Approximate values: calculated results with some random noise added.

In the case of interstitial tantalum (Ta(i)) diffusion in carborundum (#216, 3C, charge state +4, unpaired electrons: 1), the migration barrier (in all three dimensions) from approximate HSE06 is about 2.77 eV.
With exchange and correlation described by approximate r2SCAN+rVV10 with HSE06 band edges, the electron barrier from the lower sheet into the upper for a MoSSe/WS2 heterobilayer is about 0.78 eV.
Approximate HSE06 predicts the transition level below conduction band (+6/+4) for the carbon–tin complex (C(O)–Sn(Hf)) in baddeleyite-type hafnium(IV) oxide (remark: the host may rearrange around C_O–Sn_Hf(+6); C_O–Sn_Hf(+6) may not be converged) to be 5.2 eV.
Note on Ga substituting for Ge or Si at the Si0.75Ge0.25/Si(001) heterointerface (impurity sheet density 1.69×10¹⁴ cm⁻²) (remark: the alloy is an ordered stand-in): segregation energy (from the interior of Si) with approximate HSE06 is -0.1 eV.
We consider Sc on Hf's site next to Zr on Hf's site in HfO2 (Pca21), for which the approximate r2SCAN binding energy (positive if they attract) (Sc_Hf(0) + Zr_Hf(0) → Sc_Hf–Zr_Hf(0)) is -0.09 eV.
The approximate r2SCAN+rVV10 (VASP, on a learned potential's structure, mesh ang: 32) value of the segregation energy per defect for a Σ5 twist (100) grain boundary in Cu with S in hole 2 and S in hole 3 and C for its roomy atom and its tight atom taken out is -0.19 eV.
In the approximate HSE06 description of interstitial boron (B(i)) diffusion in yttrium(III) fluoride (#62, orthorhombic, charge state -1, unpaired electrons: 2) (remark: In HSE06 the form with 0 unpaired electrons is 0.13 eV lower, and its own barrier is 1.29 eV), the migration barrier (within the (1 0 0) plane) is about 1.2 eV.
For a film of crystalline TiN on amorphous Al2O3, with 7 interfacial O atoms per nm² (remark: a learned potential made the glass), we find the approximate r2SCAN unrelaxed work of separation to be 4.5 J/m².
At the approximate r2SCAN level, the upper bound on the migration barrier (in all three dimensions) for interstitial sodium (Na(i)) diffusion in tin(IV) oxide (#136, rutile, charge state +1) is about 2.39 eV.
If you need the binding energy (positive if they attract) (between neutral defects) for C on O's site next to Ge on Zr's site in monoclinic ZrO2 (P21/c), approximate HSE06 gives about 2.4 eV.
Estimated transition level above valence band (+1/0) for Ga on Al's site next to a vacancy of Al in wurtzite AlN (P63mc) (remark: Ga_Al–v_Al can rearrange into a lower defect) (approximate HSE06): 1.17 eV.
For the shift of the electron barrier for silicon contacted by amorphous Co0.50Si0.50 (sample 3) with B in place of Si at site 1 of plane 4 (4 neighboring Si atoms), the approximate r2SCAN (Ansatz, on VASP's structure) value is about 0.8 eV.
Approximate HSE06 binding energy (positive if they attract) (Fermi level at the valence band's top) for the chlorine–nitrogen complex (Cl(C)–N(i)) in 4H-carborundum (#186) (remark: Cl_C–N_i(+2) is lower with its parts further apart; N_i can rearrange into a lower defect): -1.55 eV.
The approximate r2SCAN with HSE06 band edges number for the hole barrier of a film of crystalline OsTc on amorphous HfO2, with 7 interfacial O atoms per nm² (remark: a learned potential made the glass; doubtful) is about 2.42 eV.
In the case of the junction between AlN and AlGaN (50% Al) grown on Al0.6875Ga0.3125N(0001), the electron barrier from the first layer into the second from approximate HSE06+SOC is -1.1 eV.
